# Surrogate-model predictions (not simulated directly)

We ran ML-DFT-r2SCAN on ordered HfCr2Ge0.5Si1.5 (P-4m2, No. 115) and found that its elastic modulus (E) is 199 GPa.

We ran ML-r2SCAN+SOC on PtAgLiBr2Cl4 (Pm, No. 6) and found that its conduction-band spin-splitting constant α is 0.1088 eV Å.

When Fe13Yb (P6_3/m, No. 176) is calculated with ML-DFT-r2SCAN, the Pugh's ratio B/G is 2.32.

When MnGe (P63/mmc) is calculated with ML-DFT-r2SCAN, the density of states at the Fermi energy is 0.352 per eV per atom.

When ZnRh2Ni4Co (P2/m, No. 10) is calculated with ML-DFT-r2SCAN, the atomization energy per atom with SOC is 4.43 eV atom⁻¹.

When Mg2IrAg (P63/mmc) is calculated with ML-DFT-r2SCAN, the density ρ is 8.43 g/cm3.

When PaZn2Cs3O6 (P-3m1, No. 164) is calculated with ML-DFT-r2SCAN, the electron DOS effective mass is 1.65 m_0.

When Mo2VC2 (R-3m, No. 166) is calculated with ML-DFT-r2SCAN (remark: probably metallic, and in good metals electrons carry most of the heat), the minimum lattice thermal conductivity is 1.79 W m⁻¹ K⁻¹.

We ran ML-DFT-r2SCAN on RuPdIr6 (Fm-3m) and found that its elastic modulus (E) is 518 GPa.

We ran ML-DFT-r2SCAN on Hf2Ta2Pt (I4/mmm) and found that its ρλ along the most favorable axis is 7.7 ×10⁻¹⁶ Ω m².

We ran ML-r2SCAN+U on CrTaSr2O6 (I4/m, No. 87) and found that its gap to the next-higher conduction band in the same spin channel is 0.28 eV.

We ran ML-r2SCAN shifted to the HSE06 gap on CeAg8O6 (P-6m2, No. 187) and found that its ordinary refractive index at 589 nm is 2.79.